rhombohedral rubidium silver phosphide Rb5AgP2 in R-3m, #166 was studied in ML-r²SCAN+rVV10, where its phonon zero-point energy E_ZP equals 18.3 meV per atom.